Approximate values from a learned model for known or invented materials:

At the ML-r2SCAN+rVV10 level, amorphous Zr0.77Sr0.14Si0.09O0.674N0.791 (remark: a learned potential made the glass) shows an energy of formation ΔE_f of -2.46 eV per atom. At the ML-r2SCAN+rVV10 level, PrBiOS2(001) surface [No. 129] (remark: 4f levels left out) shows a VBM depth below vacuum of 5.31 eV. According to ML-r2SCAN+rVV10, cubic ZrN(100)/cubic Cu3VSe4(100) (remark: this method failed a lab check) has an interface separation energy of 1.32 J m-2. According to ML-r2SCAN+rVV10, the ZrVSe4 homobilayer (remark: this method failed a lab check) has a separation work of 0.333 J m-2. At the ML-r2SCAN+rVV10 level, Zr5Sc10Bi9 [No. 9] shows a ħω_p of 1.52 eV. According to ML-DFT (r2SCAN), amorphous SiO2/HfO2 with a mixed-oxide dipole layer (75% Sr, 25% Ho) (remark: a learned potential made the glass; this method failed a lab check; the HfO2 is largely crystalline) has a change in threshold voltage of -0.992 V. According to ML-DFT (r2SCAN), YIr2F11 [No. 140] has a predicted VBM–CBM gap of 0.32 eV. According to ML-DFT (r2SCAN), Sc2CoPt(102) surface [No. 123] has a surface energy per unit area of 1.66 J m-2. According to ML-DFT (r2SCAN), amorphous SiO2/HfO2 with a mixed-oxide dipole layer (75% W, 25% Sn) (remark: a learned potential made the glass; this method failed a lab check; the HfO2 is largely crystalline) has a change in threshold voltage of -0.245 V. At the ML-r2SCAN+rVV10 level, hexagonal NdGa2(0001)/orthorhombic Ti2Se(010) (remark: this method failed a lab check) shows an interface separation energy of 2.57 J m-2. At the ML-r2SCAN0 level, BeNiO2 [No. 131] shows a static relative permittivity of 7.4. At the ML-r2SCAN+rVV10 with HSE06 band edges level, C2/c SrGeO3(10-1) on Fm-3m BaS(100) shows a valence-band offset (SrGeO3 minus BaS) of -2.44 eV. At the ML-DFT (r2SCAN) level, a dilute W impurity in ruthenium [No. 194] shows a solution energy E_sol (elemental solute reference) of -0.19 eV. According to ML-r2SCAN+rVV10, the TaS4Cl homobilayer (remark: this method failed a lab check) has a separation work of 0.259 J m-2. At the ML-r2SCAN+rVV10 level, SnGeTeSe [P21/c] (remark: without LO-TO splitting) shows a highest phonon wavenumber at q = 0 (without LO–TO splitting) of 196 cm-1. At the ML-PBEsol with spin–orbit coupling level, Li2IrGe [No. 216] shows an intrinsic resistivity at 300 K of 17.2 micro-ohm cm. According to an ML model of a dielectric-dependent hybrid with spin–orbit coupling, the interface of PbTiO3 with Sr0.5Pb0.5Hf0.75Ti0.25O3, coherently strained to (001)-oriented KTaO3 (remark: this method failed a lab check) has a valence-band offset (PbTiO3 minus Sr0.5Pb0.5Hf0.75Ti0.25O3) of 0.14 eV. At the ML-r2SCAN+rVV10 level, Sr2MgMn3Zn2Cu4O12 [No. 2] shows an average linear thermal expansivity at T = 300 K of 9.9 ppm/°C. At the ML-DFT (r2SCAN) level, Sr4P2Te(112) surface [No. 122] shows a surface energy per unit area of 0.67 J m-2. At the ML-DFT (r2SCAN) level, MgSi2O5 [P622] shows an average linear thermal expansivity at T = 300 K of 3.7 ppm/°C. At the ML-DFT (r2SCAN) level, Li3Al11Si8C17 [P63/mmc] (temperature: 300) shows a κ_L (avg., isotopically pure, 300 K, r2SCAN-BTE) of 22.3 W/(m·K). According to ML-DFT (r2SCAN), Y3Zn4Sn4 [Immm] has a ħω_p of 3.47 eV. At the ML-r2SCAN and r2SCAN+rVV10 level, BaCaFeSe3 [No. 63] shows a static relative permittivity of 13.3. According to ML-DFT (r2SCAN), the Al–Co antisite pair in CoIr5Al4 [No. 123] (charge: 0) has an E_f (close antisite pair) of 0.25 eV.